formula & space group & system & method & result \\
\hline
MgB₂C₂ & Pnnm & (100) surface plane & an ML model of the study of adsorption in HSE06 (starting from r2SCAN's structures) & hybrid-DFT (HSE06) adsorption energy for *C 4.29 eV \\
Ca3La9Au4 & Pnma & (001) surface & ML-r2SCAN & r²SCAN ΔE_ads(H) -0.99 eV \\
Y2TiCr2N4 & R3m & (21-31) surface & ML-RPBE & E_ads of OH (RPBE) -1.92 eV \\
RuV₃Hf₂ & Pmmn & (100) surface plane & an ML model of the study of adsorption in HSE06 (starting from r2SCAN's structures) & hybrid-DFT (HSE06) adsorption energy for *H -1.25 eV \\
ScV2In4 & Pmm2 & (001) surface & ML-r2SCAN & r²SCAN ΔE_ads(F) -1.87 eV \\
Li3Ag2Ge2 & Ibam & (121) surface & ML-RPBE & DFT (RPBE) adsorption energy for Cl* -1.61 eV \\
MnTlCrSe4 & Imma & (011) surface & an ML model of the study of adsorption in HSE06+D4 (starting from r2SCAN's structures) & HSE06-D4 adsorption energy of CO -0.63 eV \\
Ba3Sr3Zn6Ni4 & P42/mmc & (001) surface & an ML model of the study of adsorption in HSE06 (starting from r2SCAN's structures) & ΔE_ads(COOH) at the HSE06 level -1.76 eV \\